formula  space group  system  theory  remark  result
Mg2BaP2  P-3m1  N replacing P (NP), in the growth environment that most promotes this defect  ML-r2SCAN+rVV10 with HSE06 band edges  further charges may be stable  formation energy with Fermi level in mid gap 1.61 eV
Bi3SbSe6  R-3m  O on Se's site  ML-HSE06 hybrid DFT  further charges may be stable  transition level above valence band (0/-1) 0.97 eV
ordered Ti0.5Zr0.5Nb  Cmm2  -  ML-r2SCAN meta-GGA  -  predicted band gap 0.00 eV
interface of Zn0.5625Cd0.4375Se with Cd0.6875Mg0.3125S, coherently strained to (001)-oriented ZnSe  -  -  ML-HSE06 + spin-orbit coupling  this method failed a lab check  hole barrier from the first layer into the second 0.91 eV
amorphous YHfZnOx (Y:Hf:Zn = 63:19:18)  -  -  ML-r2SCAN with HSE06's shift  a learned potential made the glass; this method failed a lab check  predicted Tauc gap 4.93 eV
hexagonal Cd(10-10)/rhombohedral KLaS2(10-14) interface, coincidence cell 4  -  -  ML-r2SCAN+rVV10  this method failed a lab check  work of separation 0.56 J/m²
amorphous SiGaOx (Si:Ga = 58:42)  -  -  ML-r2SCAN+rVV10  a learned potential made the glass  Young's modulus 66 GPa
SnRhU  P63/mmc  (11-20) facet  ML-r2SCAN meta-GGA  -  work function 3.90 eV
WP2 on ZnO(0001)  -  -  ML-r2SCAN meta-GGA  -  interface energy 1.33 J/m²
VZr2YO8  I-4  (110) facet  an ML model of the study of adsorption in HSE06+D4 (starting from r2SCAN's structures)  -  adsorption energy of OH by HSE06+D4 1.24 eV
Cu(111)/NaF(001) stack  -  -  ML-r2SCAN+rVV10  this method failed a lab check  work of separation 0.37 J/m²
interface of β-Al1.5Ga0.5O3 with β-Al1.25Ga0.75O3, coherently strained to (010)-oriented β-Ga2O3  -  -  an ML model of a dielectric-dependent hybrid + spin-orbit coupling  this method failed a lab check  electron barrier from the first layer into the second -0.17 eV
Ba2Li2CeSe16S  P1  -  ML-r2SCAN meta-GGA  -  electronic permittivity by r2SCAN 7.42
InP/In0.375Ga0.625As on AlAs0.55Sb0.45(110)  -  -  ML-HSE06 + spin-orbit coupling  this method failed a lab check  electron barrier from the first layer into the second -0.35 eV
amorphous Si80Ti20 oxide  -  -  ML-HSE06 hybrid DFT  a learned potential made the glass  predicted gap with tail states 5.13 eV
VCuNaO4  I-4  -  ML-r2SCAN meta-GGA  -  electron effective mass 9.0 electron masses
BaB  Pnma  -  ML-r2SCAN meta-GGA  without LO-TO splitting  highest zone-center phonon 1130 cm⁻¹
CrBa4Se8  R-3m  -  ML-r2SCAN+rVV10  -  formation energy -1.57 eV per atom
ZnSc2Nb3N6  C2/m  -  ML-r2SCAN meta-GGA  -  predicted band gap 0.00 eV
HfGe2S6  C2/c  Al replacing Hf (AlHf), in the growth environment that most promotes this defect  ML-r2SCAN with HSE06 band edges  further charges may be stable  formation energy with Fermi level in mid gap 0.63 eV
IrPS  P213  Ir vacancy (VIr)  ML-r2SCAN with HSE06 band edges  further charges may be stable  transition level above valence band (+1/0) 0.86 eV
VK2SbSe2Te3  Pm  -  an ML model of an optimally tuned hybrid with spin-orbit coupling  -  predicted band gap 1.57 eV
BaBeCuSi3Ni2  P-62m  (10-10) facet  ML-r2SCAN meta-GGA  -  work function 2.91 eV
NiSi2(111)/1L-arsenene junction  -  -  ML-r2SCAN+rVV10  -  unrelaxed work of separation 0.73 J/m²
InNbTi3  Cmcm  -  ML-r2SCAN meta-GGA  -  predicted band gap 0.00 eV
V3Pt on AlN(000-1)  -  -  ML-r2SCAN meta-GGA  -  interface energy 2.45 J/m²
ordered Rb0.25K0.5Li0.25Pb  Cmcm  -  ML-r2SCAN meta-GGA  -  electron effective mass 0.31 electron masses
C12H11ClN2O  P21  -  ML-r2SCAN and r2SCAN+rVV10  -  electronic permittivity 2.97
Re(0001)/Li2CO3(001) stack  -  -  ML-r2SCAN+rVV10 with HSE06 band edges  -  electron barrier 3.92 eV
Mn2CdSe3  Cmc21  (100) facet  ML-r2SCAN+rVV10  -  surface energy 0.50 J/m²
Zr3Au on ZnS(001)  -  -  ML-r2SCAN with HSE06 band edges  this method failed a lab check  electron barrier 0.93 eV
ZnZr6Sc  Amm2  -  ML-r2SCAN meta-GGA  -  plasma frequency 2.37 eV